# A fitted model's guesses for possibly hypothetical materials

- BaSb2 (space group P2_1/m, No. 11): ML-DFT-r2SCAN formation energy per atom -0.9 eV/atom
- BaNi2P2 (space group I4/mmm): ML-DFT-HSE06 predicted bandgap 0.0 eV
- cubic V3Ge(111)/monoclinic Ga2O3(100) Schottky contact: ML-r2SCAN+rVV10 with HSE06 band edges (remark: this method failed a lab check) n-type Schottky barrier height 0.1 eV
- Ta0.7Ca0.3O2.05 in contact with Ge: ML-r2SCAN with hybrid band edges (remark: a learned potential made the glass; this method failed a lab check) electron injection barrier 2.1 eV
- amorphous 70.6HfO2–17.6La2O3–11.8TeO2 (mol%): ML-r2SCAN+rVV10 (remark: a learned potential made the glass) mass per unit volume 7.9 g/cm3
- AlSiP3 (space group Pnma, No. 62): ML-DFT-r2SCAN bulk modulus B_0 95 GPa
- Fe4NbTa3Mg8O24 (space group Cm, No. 8), at 300 kelvin: ML-r2SCAN+U κ_lat without phonon-isotope scattering 6 W/mK
- amorphous 55Y2O3–25Al2O3–20Sc2O3 (mol%): an ML model of a learned potential density (d) 4.4 g/cm3
- NbVCo14 (space group P4/mmm): ML-DFT-r2SCAN ħω_p 3.4 eV
- KNb0.75Sb0.25O3/KTaO3 heterojunction, pseudomorphic on SrZr0.25Ti0.75O3(001): an ML model of a dielectric-dependent hybrid with spin–orbit coupling (remark: this method failed a lab check) valence band offset of KNb0.75Sb0.25O3 with respect to KTaO3 0.0 eV
- a-Si0.85Al0.15O0.789N0.758: ML-r2SCAN+rVV10 (remark: a learned potential made the glass) formation energy per atom -2.0 eV/atom
- Mn2V3B6Mo2Au8 (space group Pm, No. 6), (111) facet: ML-DFT-r2SCAN WF 4.7 eV
- Sn3AsS6 (space group P2_1/m, No. 11): ML-r2SCAN+rVV10 predicted bandgap 0.0 eV
- cubic NaBr(100)/cubic SrO(100) interface: ML-r2SCAN+rVV10 with HSE06 band edges valence band offset of NaBr with respect to SrO -1.3 eV
- Nb2CSe (space group P6_3/mmc, No. 194), (C_Se + Se_C) defect complex, charge: 0: ML-DFT-r2SCAN antisite pair formation energy (nearby sites) 3.4 eV
- double-layer Sc4Te3S3: ML-r2SCAN+rVV10 (remark: this method failed a lab check) work of adhesion 0.29 J m-2
- CsLaGe2O6 (space group C2/c), neutral Ge vacancy, Ge-rich: ML-DFT-r2SCAN defect formation enthalpy ΔH_f 8.2 eV
- TaInO4 (space group I4_1md, No. 109): ML-DFT-r2SCAN (remark: without LO-TO splitting) ω_max(Γ) 845 cm^-1
- β-Al1.25Ga0.75O3/β-Al0.75In0.5Ga0.75O3 heterojunction, pseudomorphic on β-AlIn0.25Ga0.75O3(−201): an ML model of a dielectric-dependent hybrid with spin–orbit coupling (remark: this method failed a lab check) valence band offset of β-Al1.25Ga0.75O3 with respect to β-Al0.75In0.5Ga0.75O3 -0.6 eV
- La3Nb9As2O28 (space group Cm): ML-DFT-r2SCAN isotopically pure average lattice thermal conductivity at room temperature (r2SCAN, BTE) 2.2 W/mK
- In0.1875Ga0.8125As/AlAs0.625P0.375 heterojunction, pseudomorphic on GaAs(001): ML-HSE06 with spin–orbit coupling (remark: this method failed a lab check) valence band offset of In0.1875Ga0.8125As with respect to AlAs0.625P0.375 0.8 eV
- amorphous 63.9HfO2–28.3ZrO2–4.7Al2O3–3.1TiO2 (mol%): ML-r2SCAN+rVV10 (remark: a learned potential made the glass) mass per unit volume 7.8 g/cm3
- CoPb2O2I2 (space group I4/mmm, No. 139): ML-GW (G0W0 from r2SCAN) predicted bandgap 2.1 eV
- Al4Rh7Sc3 (space group C2/m, No. 12): ML-r2SCAN+rVV10 formation energy per atom -1.0 eV/atom
- InAuNb (space group P-62m, No. 189): ML-r2SCAN+rVV10 modulus of rigidity 49 GPa
- P dissolved in Co (hcp) at 650 K: ML-DFT-r2SCAN ΔG_seg (bulk → GB) -0.8 eV
- amorphous 53.8Ga2O3–32.3SnO2–13.8WO3 (mol%): ML-DFT-r2SCAN (remark: a learned potential made the glass) total dielectric constant (electronic + ionic) 12
- Pd5B2 on c-BN(001): ML-DFT-r2SCAN interfacial energy 4.2 J m-2
- Cr4TlO10 (space group P-1, No. 2): ML-r2SCAN+U (remark: without LO-TO splitting) ω_max(Γ) 952 cm^-1
- Zr6CN2 (space group P4_2/mnm, No. 136), (101) facet: ML-DFT-r2SCAN specific surface energy 2.3 J m-2
- Cu(001) on CaF2(110) (fluorite structure): ML-r2SCAN+rVV10 with HSE06 band edges n-type Schottky barrier height 4.2 eV
- HfMgSc4 (space group P4/mmm, No. 123), (112) facet: ML-DFT-r2SCAN WF 3.5 eV